Within ML-r²SCAN, Ba$_{2}$PdAl$_{3}$Ga$_{4}$ in P$\bar{4}$m2 is found to have a modulus of hydrostatic compression of 58 GPa.
Within ML-r²SCAN, Ni$_{5}$Zn$_{2}$Ga in I4/mmm is found to have a modulus of hydrostatic compression of 186 GPa.
Within ML-r2SCAN+rVV10, Nb3Te5 in P1 is found to have a modulus of hydrostatic compression of 55 GPa.
Within ML-r²SCAN, CaRh4Ge12 in Im-3 is found to have a modulus of hydrostatic compression of 118 GPa.
Within ML-r²SCAN, H$_{3}$NiGa$_{2}$ in Immm is found to have a modulus of hydrostatic compression of 71 GPa.
Zr$_{4}$GeBi$_{2}$ in I$\bar{4}$2d was studied in ML-r2SCAN+rVV10, where its modulus of hydrostatic compression equals 104 GPa.
Nd$_{2}$PtScO in C2/m was studied in ML-r²SCAN, where its modulus of hydrostatic compression equals 95 GPa.
BaZnGa$_{2}$Tc in Imm2 was studied in ML-r²SCAN, where its modulus of hydrostatic compression equals 65 GPa.
Within ML-r²SCAN, BaHfAg$_{5}$Pd$_{2}$Pt in P$\bar{6}$m2 is found to have a modulus of hydrostatic compression of 93 GPa.
Y$_{3}$Ti$_{3}$V$_{3}$Ir$_{7}$Rh$_{6}$ in P4/mmm was studied in ML-r²SCAN, where its modulus of hydrostatic compression equals 212 GPa.
AgCd2BS4 in Pmn21 was studied in ML-r²SCAN, where its modulus of hydrostatic compression equals 70 GPa.
FePdPb$_{2}$W$_{2}$O$_{9}$ in P$\bar{1}$ was studied in ML-r2SCAN+U, where its modulus of hydrostatic compression equals 105 GPa.
Within ML-r²SCAN, Y$_{5}$MoIn$_{4}$ in P4/mmm is found to have a modulus of hydrostatic compression of 65 GPa.
YInGe$_{2}$ in P4/mmm was studied in ML-r²SCAN, where its modulus of hydrostatic compression equals 72 GPa.
CaSr$_{2}$Au$_{2}$Al$_{3}$ in P6$_{3}$/mmc was studied in ML-r²SCAN, where its modulus of hydrostatic compression equals 47 GPa.
Within ML-r²SCAN, Ta$_{2}$FeSi$_{6}$ in C222 is found to have a modulus of hydrostatic compression of 194 GPa.